Output of a DFT surrogate for real and hypothetical materials (not simulated directly)

We ran ML-r2SCAN on AuAs8Sn2 [C2/m] and found that its interband contribution to ε2 at 1 eV is 20.7.
We ran ML-r2SCAN on Y2Ge2Pt4B [I4/mmm] and found that its bulk resistivity × electron mean free path is 16.0 ×10⁻¹⁶ Ω m².
When La23GaGe2O40 [P1] is calculated with ML-r2SCANh, the estimated band gap with SOC is 4.74 eV.
When Sr7PS5 [P-1] is calculated with ML-r2SCAN+rVV10, the density is 3.50 g/cm³.
When BaNi4Al8 [I4/mmm] is calculated with ML-r2SCAN, the width of the hyperbolic frequency range is 0.000 eV.
We ran ML-r2SCAN+U shifted to the HSE06 gap on BaCo2GeO6 [Cmcm] and found that its long-wavelength refractive-index anisotropy is 0.128.
We ran ML-r2SCAN + SOC on Sn(SO3)2 [P2_1/c] and found that its conduction-band spin splitting Δc is 0.0 meV.
When the (010) surface of TlAl4Sb5 [Imm2] (from the bulk band edges) is calculated with ML-HSE06, the electron affinity is 3.58 eV.
We ran ML-r2SCAN on K4Ge4Rh4N3O [Cc] and found that its reflectance at a wavelength of 633 nm is 35.0 %.
When SrLaAg [P6_3/mmc] is calculated with ML-r2SCAN, the Debye temperature (ΘD) is 150 K.
When Ag4MnSe4 [I-42m] is calculated with ML-r2SCAN+rVV10, the phonon free energy Fph(50 K) is 18.5 meV atom⁻¹.
We ran ML-r2SCAN on the (10-11) surface of ThRh2 [P6/mmm] and found that its isotropic surface stress f (tensile positive) is 1.82 N/m.
When RbKTiO3 [P2_1/m] is calculated with ML-r2SCAN, the density is 3.37 g/cm³.
We ran ML-r2SCAN on Nb4Ga2CN [P4/mmm] and found that its dip reflectivity R_dip is 50.7 %.
We ran ML-r2SCAN on FeNiC [F-43m] and found that its magnetization is 0.252 T.
We ran ML-r2SCAN on La2Mn2AgIr [Cmcm] and found that its elastic stiffness C12 is 51 GPa.
When Al incorporated on the Ti sublattice (Al_Ti) in ordered Hf0.5Ti0.5O2 [P2/c] (defect formation energy minimized over growth conditions) is calculated with ML-r2SCAN with HSE06 band edges (remark: further charges may be stable), the formation energy E_f of the defect with charge +1 for a Fermi level at the top of the valence band is 1.05 eV.
We ran ML-r2SCAN on ordered CaTe0.75Se0.25 [P-4m2] and found that its estimated smallest direct gap is 2.94 eV.
When interstitial Si in MgGeO3 [Cmcm] is calculated with ML-r2SCAN, against HSE06's band edges, the deepest defect transition level, from the nearer of the VBM and CBM is 1.53 eV.
When Be3Zn3Si4Se6S10 [P1] (at 300 K) is calculated with ML-r2SCAN+rVV10, the heat-capacity-weighted anharmonic phonon linewidth as a percentage of frequency is 1.11.
We ran ML-r2SCAN on LaYAu4 [P6/mmm] (remark: probably metallic, and in good metals electrons carry most of the heat) and found that its theoretical minimum κL is 0.380 W m⁻¹ K⁻¹.
We ran ML-r2SCAN on Zr6CuIn2 [P-31m] and found that its cohesion energy is 4.94 eV per atom.
We ran ML-r2SCAN on Th2N2Te [I4/mmm] and found that its density of states effective mass of holes is 1.84 mₑ.
We ran ML-r2SCAN shifted to the HSE06 gap + SOC on Pb2AsTaO6 [Fm-3m] and found that its V-number is 14.1.